Surrogate-model predictions

Compound  Space group  Case  Method  Remark  Result
Si2N2O  Cmc21  Re on Si's site next to Zn on Si's site  surrogate HSE06  shallow levels aren't counted  transition level above valence band (0/-1) 2.24 eV
cassiterite (SnO₂)  -  Mo(Sn)–V(O) center  surrogate HSE06  shallow levels aren't counted  transition level below conduction band (+2/+1) 0.57 eV
SiO2  P3221  Bi migration by the interstitial mechanism, α-quartz, charge +3  surrogate HSE06  -  migration barrier 0.65 eV
zinc-blende Si₀.₅Ge₀.₅  -  B(Ge)–S(Si) center, ordered alloy structure  ML-predicted HSE06  -  binding energy (positive if they attract) (B_Ge(-1) + S_Si(+1) → B_Ge–S_Si(0)) 0.39 eV
hexagonal GaN  -  Coᵢ–Nᵢ center  ML-HSE06  -  binding energy (positive if they attract) (between neutral defects) 2.16 eV
zinc-blende ZnTe  -  O(Te)–Si(Te) center  ML-estimated HSE06  shallow levels aren't counted  transition level above valence band (0/-2) 0.72 eV
ZB InP  -  C(In)–V(In) center  estimated HSE06  -  binding energy (positive if they attract) (C_In(+1) + v_In(-1) → C_In–v_In(0)) 0.96 eV
HfO2  Pca21  B on Hf's site next to In on Hf's site  ML-predicted HSE06  -  binding energy (positive if they attract) (Fermi level at mid-gap) 0.14 eV
zinc-blende GaAs  No. 216  Be(Ga)–In(Ga) center  ML-predicted HSE06  -  binding energy (positive if they attract) (Fermi level at mid-gap) 0.02 eV
hexagonal La2O3  P-3m1  As on O's site next to interstitial Fe  estimated HSE06  shallow levels aren't counted  transition level above valence band (+3/+2) 2.17 eV
ordered Hf₀.₅Zr₀.₅O₂  No. 7  La(Zr)–Te(O) center, ordered alloy structure  surrogate HSE06  shallow levels aren't counted  transition level above valence band (+1/-1) 2.23 eV
beta-Ga₂O₃  -  Ge(Ga)–Fᵢ center  ML-HSE06  shallow levels aren't counted  transition level below conduction band (+1/0) 3.36 eV
rutile (TiO₂)  -  Sc(Ti)–Nᵢ center  estimated HSE06  -  binding energy (positive if they attract) (Sc_Ti(-1) + N_i(+3) → Sc_Ti–N_i(+2)) 0.36 eV
3C-SiC  No. 216  N(Si)–Fᵢ center  estimated HSE06  -  binding energy (positive if they attract) (N_Si(+1) + F_i(+1) → N_Si–F_i(+2)) 0.62 eV
InGaZnO₄ (indium gallium zinc oxide)  No. 10  Fe(Zn)–Mg(In) center, ordered alloy structure  surrogate HSE06  -  binding energy (positive if they attract) (Fe_Zn(+1) + Mg_In(0) → Fe_Zn–Mg_In(+1)) 0.31 eV
alpha-Al₂O₃  No. 167  Be(Al)–V(Al) center  estimated HSE06  shallow levels aren't counted  transition level above valence band (+3/+2) 0.02 eV
C  Fd-3m  B on C's site next to interstitial Li  estimated HSE06  -  binding energy (positive if they attract) (between neutral defects) 6.13 eV
2H-AlN  -  Fe(Al)–In(Al) center  estimated HSE06  -  binding energy (positive if they attract) (between neutral defects) 0.01 eV
beta-Si₃N₄  No. 176  Al(Si)–Zr(Si) center  ML-estimated HSE06  -  binding energy (positive if they attract) (between neutral defects) 0.07 eV
rock-salt MgO  No. 225  boron diffusing interstitially, +1 charge state  ML-predicted r2SCAN  -  migration barrier 1.92 eV
alpha-BeO  -  Li(Be)–Re(Be) center  ML-HSE06  -  binding energy (positive if they attract) (Li_Be(-1) + Re_Be(-3) → Li_Be–Re_Be(-4)) -1.37 eV
tetragonal ZrO₂  No. 137  tin diffusing interstitially, +4 charge state  ML-predicted HSE06  -  migration barrier 2.68 eV
bixbyite In₂O₃  No. 206  Ba(In)–V(O) center  ML-HSE06  -  binding energy (positive if they attract) (between neutral defects) 3.16 eV
cubic BN  -  F(N)–Si(B) center  ML-HSE06  shallow levels aren't counted  transition level above valence band (+1/0) 4.33 eV